Estimates, from a fitted model

# ML-estimated energy gap [eV]; ML-estimated melting temperature [kelvin]; ML-estimated Knoop hardness [GPa]; ML-estimated thermal conductivity k [W/(m K)]
AgTa3(TeO6)2: 3.7, 1392, 6.3, 1.32
Sc₀.₉Ti₀.₁N₀.₈₅O₀.₁₂: 1.3, 2592, 19.0, 12.5
Al0.64In0.13Ga0.23N0.96As0.04 [P63mc]: 3.7, 2100, 13.8, 10.5
CuAlTe₀.₅S₁.₅ [I-42d, tetragonal]: 2.9, 1433, 3.80, 2.72
CuSmEuTe₃: 1.1, 1384, 1.68, 1.05
TaCoSr₂O₆: 2.1, 2419, 11.6, 3.53
P₀.₈N₀.₂ [Cmce, orthorhombic]: 0.63, 922, 6.7, 21.9
PbSbS2Br [I4/mmm]: 1.8, 849, 0.67, 0.59
YbBi₂Se₄: 0.51, 1242, 1.23, 0.81
GeSSe: 2.6, 909, 1.39, 3.22
Sr₃GeSb₂Se₆.₈S₁.₂: 1.3, 1111, 1.59, 0.465
Ti₀.₉Zr₀.₁Se₂: 0.08, 1382, 1.42, 3.03
Sb₀.₄Ga₁.₆Se₀.₀₃: 0.74, 532, 2.63, 11.5
GaCu₀.₉₅Fe₀.₀₅O₂: 2.6, 1619, 7.1, 5.4
GaAl₃Sr₉B₃P₁₃: 1.8, 1544, 4.62, 1.87
InCuSe₀.₂₃S₁.₇₇: 1.4, 1275, 2.51, 2.98
Sr₂CaW₀.₉₂Mo₀.₀₈O₆: 3.3, 2448, 6.7, 2.45
S₀.₁O₀.₉: 4.1, 173, 1.00, 2.12
SAs2O7: 5.3, 575, 3.00, 2.41
V₂RbF₇: 3.7, 1185, 4.20, 2.35
SmYO3: 5.4, 2478, 7.5, 2.53
ZnK₂Ge₃Te₈: 1.1, 783, 1.43, 0.69
SrBr₂K₁₁.₄Rb₀.₆O₆: 2.9, 1031, 1.05, 1.17
V2TlBr3O13: 2.4, 622, 2.49, 1.22